Neural-network predictions for materials that may not exist.

Crystal & Symmetry & Case & Method & Remark & Result \\
\hline
orthorhombic BaRu2C2 & Fddd & - & ML-r2SCAN meta-GGA & - & Drude plasma frequency 2.65 eV \\
SrRaCrO5 & Pbca & - & ML-r2SCAN+U & - & incompressibility 50.3 GPa \\
triclinic Rb2Cr2Sn2B2WS12 & P-1 & - & ML-r2SCAN+rVV10 & - & conduction-band effective mass 3.4 m₀ \\
triclinic Na2OsF7 & P-1 & - & ML-r2SCAN meta-GGA & - & incompressibility 26.2 GPa \\
amorphous Al0.34Sn0.26Ta0.2Si0.2O1.93 & - & - & ML-r2SCAN with HSE06's shift & a learned potential made the glass; this method failed a lab check & predicted Tauc gap 4.39 eV \\
amorphous Zr75Al25 oxide & - & - & ML-r2SCAN+rVV10 & a learned potential made the glass & E_form -3.57 eV/atom \\
rhombohedral AlF3(10-11)/rhombohedral MnTiO3(0001) interface & - & - & ML-r2SCAN+rVV10 with HSE06 band edges & - & valence band offset of AlF3 with respect to MnTiO3 -6.17 eV \\
orthorhombic Na2Mg2Al(PO4)3 & Iba2 & - & ML-r2SCAN meta-GGA & - & conduction-band effective mass 0.50 m₀ \\
a-Al2O3/largely disordered LaY interface & - & - & ML-r2SCAN meta-GGA & a learned potential made the glass & work of separation W_sep without relaxation 4.16 J/m² \\
orthorhombic SrCuScSe2S & Cmcm & S(Cu) center, under the most favorable growth conditions for the defect & ML-r2SCAN+rVV10 with HSE06 band edges & further charges may be stable & formation energy (E_F = E_g/2) 1.95 eV \\
monoclinic AgUBr6 & C2 & - & ML-r2SCAN and r2SCAN+rVV10 & - & ε(0) 7.6 \\
a-Si0.9Nb0.1O2.05 on top of InAs & - & - & ML-r2SCAN with hybrid band edges & a learned potential made the glass; this method failed a lab check & conduction band offset of Si0.9Nb0.1O2.05 with respect to InAs 4.13 eV \\